Estimates, from a fitted model

# ML-estimated lattice constant c [nm]; ML-estimated mean atomic volume [Å³ per atom]; ML-estimated shear modulus μ [GPa]; ML-estimated total thermal conductivity [W/m·K]; ML-estimated fusion temperature [K]
GdNi<sub>2</sub>B<sub>2</sub>Te (space group I4/mmm) is 1.015 14.39 58 12.9 1665
Cs<sub>2</sub>O<sub>5</sub>S<sub>2</sub>Ti<sub>2</sub> (space group I4/mmm) is 0.986 20.5 17.6 1.20 1010
V<sub>8</sub>Ir (space group I4/mmm) is 0.534 13.74 74 22.0 2051
Ti(Fe<sub>3</sub>Ge<sub>2</sub>)<sub>2</sub> (space group R-3m) is 0.957 12.96 67 3.13 1436
CeNdP<sub>2</sub>O<sub>8</sub> (space group I4<sub>1</sub>/amd) is 0.789 12.69 57 3.54 1881
LiAgF4 (space group I4/mcm) is 1.012 12.01 18.9 1.98 602
LaSi<sub>1.65</sub>Ge<sub>0.35</sub> (space group I4<sub>1</sub>/amd) is 1.609 21.9 43.2 21.6 1716
Pt<sub>3</sub>NdBi<sub>2</sub> (space group P-3m1) is 0.583 21.6 33.7 10.6 1465
HfCdF<sub>6</sub> (space group R-3) is 1.430 16.81 17.1 2.67 1132
As<sub>3</sub>CaLiO<sub>9</sub> (space group P-6c2) is 0.975 12.55 38.8 2.61 1223
Zr<sub>5</sub>AgBi<sub>3</sub> (space group P6<sub>3</sub>/mcm) is 0.528 22.7 52 7.1 1795
Dy3CoAlSe7 (space group P63) is 0.605 23.0 29.6 0.94 1512
NdO<sub>0.38</sub>F<sub>0.62</sub>PS<sub>2</sub> (space group P4/nmm) is 1.056 20.1 28.0 1.52 1259
Rb<sub>2</sub>TmAgCl<sub>6</sub> (space group P4/nbm) is 1.113 29.1 10.2 0.52 898
Ba<sub>3</sub>CoN<sub>2</sub>O (space group P4/mmm) is 1.094 22.1 22.4 1.09 1316
Hf3NdF15 (space group R3m) is 1.182 13.97 34.5 2.04 1145
Y<sub>2</sub>H<sub>2</sub>Sb<sub>0.1</sub>C<sub>0.9</sub> (space group P-3m1) is 0.890 14.39 56 3.50 1627
Hf4SiC3 (space group P63/mmc) is 1.573 13.80 139 29.0 3144
Nd<sub>0.89</sub>Ho<sub>0.11</sub> (space group R-3m) is 1.826 33.6 17.3 9.0 1268
Ho<sub>2</sub>MgSi<sub>2</sub> (space group P4/mbm) is 0.3865 21.2 65 17.0 1942
Ba<sub>2</sub>FeSeO<sub>4</sub> (space group I-42m) is 1.201 17.79 29.1 2.00 1518
Zr<sub>3</sub>NbGa<sub>2</sub>C<sub>2</sub> (space group P3m1) is 1.271 15.91 100 21.9 2217
SmV<sub>4</sub>Si<sub>2</sub> (space group P4<sub>2</sub>/mnm) is 0.4565 15.73 79 6.8 1932
NdSeF (space group P4/nmm) is 0.746 19.34 48.2 2.71 1886
cesium sodium aluminum chloride Cs2NaAlCl6 (space group R-3m) is 1.674 28.1 10.8 0.67 821
NiPtCl<sub>6</sub> (space group R-3) is 1.783 21.3 17.5 2.09 726
RbIn<sub>0.98</sub>Sc<sub>0.02</sub>Te<sub>2</sub> (space group P6<sub>3</sub>/mmc) is 1.009 37.3 10.3 0.68 991
Mg<sub>2</sub>NBr<sub>0.2</sub>Cl<sub>0.8</sub> (space group R-3m) is 2.341 14.64 56 4.51 1574
SmO24I3 (space group R3m) is 1.415 16.48 11.6 1.52 478
Mo2Al2Tb (space group I4/mmm) is 0.859 18.23 63 18.9 1803
Ce<sub>4</sub>YSi<sub>4</sub> (space group P4<sub>1</sub>2<sub>1</sub>2) is 0.940 25.4 36.2 1.32 1649
EuCo<sub>1.49</sub>Ni<sub>0.51</sub>As<sub>2</sub> (space group I4/mmm) is 1.111 17.22 39.3 9.9 1443